Machine-learning estimates, not calculations

Task: estimate the surrogate r²SCAN+rVV10 result for a film of Ag₃Sn(001) on CsH(110) (remark: this method failed a lab check: work of separation).
Answer: W_sep 0.7 J/m²